Surrogate-model predictions

compound, theory, remark, work of separation [J/m²]
ThTe (100)/TmTl (111) interface, estimated r²SCAN+rVV10, -, 2.4
YPt2 (111)/KH (100) interface, estimated r²SCAN+rVV10, this method failed a lab check: work of separation, 1
Pd (001) bonded to Ta-terminated TaN (0001) (tungsten carbide structure), estimated r²SCAN+rVV10, "this method has passed no lab check, and failed one on pairs that react", 5.9
TaNi3 (010)/Mg2PN3 (100) interface, estimated r²SCAN+rVV10, this method failed a lab check: work of separation, 2.3
Ca4P2O (001)/YOF (0001) interface, estimated r²SCAN+rVV10, -, 0.5
Pt2Ge (10-10)/YbSi2 (11-20) interface, estimated r²SCAN+rVV10, -, 3.2
Lu2Ti2O7 (100)/K2SnCl6 (100) interface, estimated r²SCAN+rVV10, -, 0.8
NiAl (110) bonded to ScPO4 (100) (zircon structure), estimated r²SCAN+rVV10, this method failed a lab check: a work of adhesion's change between two substrates, 0.5
Al3Sc(111) on Sb2O3(100) (valentinite structure), estimated r²SCAN+rVV10, this method failed a lab check: a work of adhesion's change between two substrates, 0.5
LiPb (10-11)/K2PdCl4 (001) interface, estimated r²SCAN+rVV10, this method failed a lab check: work of separation, 1.2
Pd (111) bonded to Ti2N (101) (anti-rutile structure), estimated r²SCAN+rVV10, "this method has passed no lab check, and failed one on pairs that react", 4.1
Dy (0001)/Cu6Sn5 (100) interface, estimated r²SCAN+rVV10, -, 2.6
P-3m1 Ge2As2Te5(0001) on I4/mmm Pr2O2Te(101), estimated r²SCAN+rVV10, -, 0.4
NbRu (111)/Nb5B6 (010) interface, estimated r²SCAN+rVV10, -, 5.1
Fe (110) bonded to MoSi2 (110) (molybdenum disilicide structure), estimated r²SCAN+rVV10, "this method has passed no lab check, and failed one on pairs that react", 4.4
CsCl (100)/ZnGa2O4 (100) interface, estimated r²SCAN+rVV10, -, 1
Ag3AsS4 (010)/CaCd2P2 (10-11) interface, estimated r²SCAN+rVV10, -, 0.6
MgTe (11-20)/K2Pt (110) interface, estimated r²SCAN+rVV10, -, 0.6
F-43m NiMnSb(111) on P6/mmm HfB2(11-20), estimated r²SCAN+rVV10, -, 3.5
LaMg (111)/FeNi3 (111) interface, estimated r²SCAN+rVV10, -, 2.9
P-3m1 Ag2F(01-11) on Fm-3m BaF2(110), estimated r²SCAN+rVV10, this method failed a lab check: work of separation, 0.6
Pt2Si (112)/Li2Te (111) interface, estimated r²SCAN+rVV10, this method failed a lab check: work of separation, 1
TiAl (110)/Ca (111) interface, estimated r²SCAN+rVV10, -, 1.6
Sb (0001) bonded to W2C (101) (ζ-Fe2N structure), estimated r²SCAN+rVV10, "this method has passed no lab check, and failed one on pairs that react", 1.8